Surrogate-model predictions for possibly hypothetical materials.

- Tb$_{15}$In$_{2}$Ag$_{3}$S$_{27}$ in P6$_{3}$/mmc, temp. 300 K: ML-r2SCAN+rVV10 heat-capacity-weighted anharmonic linewidth (% of frequency) 3.17
- potassium fluorotitanate (K$_{2}$TiF$_{6}$) in P6$_{3}$mc: ML-r2SCAN hole effective mass along c 13.1 m_e
- Ba$_{4}$MgTa$_{3}$Al$_{2}$N$_{6}$ in Amm2: ML-r2SCAN imaginary dielectric function ε$_{2}$ (interband only) at 1.5 eV 10.0
- Hf2AlN in R-3m: ML-r2SCAN ρλ along the most favorable axis 14.2 ×10⁻¹⁶ Ω m²
- Sr$_{2}$Ca$_{2}$SnPd$_{20}$Au in Pmmm: ML-r2SCAN fraction of incident sunlight absorbed by an opaque specimen 36.5 %
- NiBa$_{12}$ in R-3m: ML-r2SCAN (remark: probably metallic, and in good metals electrons carry most of the heat) glass limit of κ$_{lat}$ 0.200 W/m·K
- Ba$_{2}$GaAsTe$_{5}$ in I4/mmm: ML-r2SCAN modulus of hydrostatic compression 32 GPa
- Ti$_{4}$PdIr$_{3}$ in P4/mmm: ML-r2SCAN cohesive energy per atom with spin-orbit coupling (SOC) 6.06 eV/atom
- Bi$_{3}$In$_{5}$O$_{12}$ in Ia-3d, (110)-oriented surface: ML-r2SCAN estimated energy gap at the surface 1.99 eV
- Ba3LaP3Ir in Imm2: ML-r2SCAN imaginary dielectric function ε$_{2}$ (interband only) at 1.5 eV 7.1
- boron (B) in P6$_{3}$/mmc, neutral monovacancy (VB), B-rich chemical potentials: ML-r2SCAN formation energy without structural relaxation 3.41 eV
- Zn$_{3}$Ga$_{5}$ in I-43d: ML-r2SCAN D(E$_{F}$) 0.304 per eV per atom
- Tl2CdTe2 in Ibam: ML-r2SCAN+rVV10 energy of zero-point lattice vibrations 13.1 meV atom⁻¹
- BGaO$_{3}$ in Cm: ML-r2SCAN infrared intensity sum 4242 km/mol
- Zr$_{11}$Mo$_{3}$N$_{10}$ in Pba2: ML-r2SCAN mass density 7.63 g/cm³
- Sr$_{2}$Ni$_{4}$RuP$_{3}$ in P4mm: ML-r2SCAN volume-normalized absorption cross section of a small nanosphere in water (400–700 nm) 25.0 μm²/μm³
- Bi$_{4}$Nb$_{2}$O$_{11}$ in P1: ML-r2SCAN Poisson's ratio σ 0.228
- ZnIn2Ga6 in P2/m: ML-r2SCAN reflectivity at the bottom of the spectral dip 80.6 %
- SrFe3Zr4O12 in Im-3: ML-r2SCAN heat of formation with spin-orbit effects included -3.03 eV/atom
- Ta$_{3}$InGa$_{2}$TeI$_{10}$ in P3m1: ML-r2SCAN+rVV10 bulk-to-shear modulus ratio 1.67
- Mg$_{3}$Zr$_{5}$Al$_{2}$Ni$_{5}$Rh$_{5}$ in P-3m1: ML-r2SCAN volume-normalized absorption cross section of a small nanosphere in water (400–700 nm) 13.3 μm²/μm³
- YAl9Fe6Pt3 in Immm: ML-r2SCAN spectral extent of optical hyperbolicity 0.000 eV
- Ba$_{3}$CaS$_{4}$ in Cmmm, temp. 300 K: ML-r2SCAN+rVV10 percentage contribution of four-phonon processes to the scattering of heat-carrying phonons 7.5
- SrCuCrSe$_{3}$ in Cmcm: ML-r2SCAN slope of ln(magnetic moment) vs. ln(volume) 0.37
- ThHTeCl in R3m: ML-r2SCAN bandgap (r2SCAN, SOC not included) 2.19 eV
- BeGe$_{2}$B$_{2}$O$_{8}$ in P2/c: ML-r2SCAN shifted to the HSE06 gap absorption threshold for vertical transitions at α = 10 μm⁻¹ 7.18 eV
- AmVO$_{4}$ in I4$_{1}$/a, temp. 300 K: ML-r2SCAN lattice component of thermal diffusivity 2.23 mm²/s
- BeInSb$_{2}$ in I-42d: ML-r2SCAN+rVV10 imaginary dielectric function ε$_{2}$ (interband only) at 5 eV 10.1
- Sr$_{2}$TbNbO$_{6}$ in I4/m: ML-r2SCAN reflectance R (hν < E$_{g}$) 0.120
- Nb$_{8}$MoSi$_{2}$ in C2/m: ML-r2SCAN fraction of incident sunlight absorbed by an opaque specimen 36.4 %
- Ac$_{2}$BiPtO$_{8}$ in P-1, temp. 300 K: ML-r2SCAN volumetric heat capacity at constant volume 2.16 MJ/(m³ K)
- La$_{7}$In$_{9}$O$_{23}$ in P4/nmm: ML-r2SCAN infrared intensity sum 27590 km/mol